Values estimated by a neural network for possibly hypothetical materials (not simulated directly).

compound, symmetry, theory, static dielectric constant
Sr₃Zn₇SeO₁₂, Cm, ML-r²SCAN+U and HSE06, 12
AgLaTe₂, R3m, ML-r²SCAN and r²SCAN+rVV10, 14
Sm3Au3As4, I-43d, ML-r²SCAN and r²SCAN+rVV10, 30
Zn₄Sn₃GeP₁₆, Pmm2, ML-HSEsol, 12